OsRhPb2O6 (space group Fmm2) by ML-r²SCAN -> predicted band gap 0.00 eV
calcium gallate (space group P21/c), evaluated at temperature T = 300 K by ML-r²SCAN -> lattice thermal conductivity κl in the absence of isotopic disorder 2.07 W/(m K)
Y0.5Bi0.5ScO3/PbSnO3 on LaScO3(001) by an ML model of a dielectric-dependent hybrid+SOC (remark: this method failed a lab check) -> VBO (Y0.5Bi0.5ScO3 − PbSnO3) 0.20 eV
CdMgP2O7 (space group C2) by ML-r²SCAN and HSE06 -> static dielectric constant κ 8.5
potassium aluminum tungstate (space group P-3m1) by ML-r²SCAN -> electronic contribution to the dielectric constant 2.77
a-Se-As-Ta (27 at.% As and 9 at.% Ta, balance Se) by ML-r²SCAN+rVV10 (remark: a learned potential made the glass) -> mass density (ρ) 4.80 g cm⁻³
(041)-oriented ZnHf surface (space group Cmcm) by ML-PBEsol -> WF 4.18 eV
VTi2LiS4 (space group P-3m1) by ML-r²SCAN -> predicted band gap 0.00 eV
CuRuY2 (space group P4/mmm), neutral V_Cu, μ_Cu at the Cu-rich limit by ML-r²SCAN -> formation energy E_f 0.58 eV
BPO4 (100) (I-4) on top of ZnTe (110) (F-43m) by ML-r²SCAN+rVV10 (remark: this method failed a lab check) -> W_sep 0.14 J/m2
Cu2F6Zn3Si2 (space group P4/mmm) by ML-r²SCAN -> formation energy per atom -1.77 eV per atom
(100)-oriented GaYO3 surface (space group Pnma) by ML-r²SCAN -> ionization potential 6.49 eV
Ag3LaS3 (space group R-3) by ML-HSE06 -> electronic contribution to the dielectric constant 6.48
Sr7MgO8 (space group Cm) by ML-HSE06 -> electronic contribution to the dielectric constant 3.28
Pt3Al on amorphous SiO2 by ML-r²SCAN (remark: a learned potential made the glass) -> unrelaxed work of separation 0.49 J/m2
InGaO3 (10-10) (P63/mmc) on top of AuZn (110) (Pm-3m), coincidence cell 3 by ML-r²SCAN+rVV10 (remark: this method failed a lab check) -> W_sep 1.35 J/m2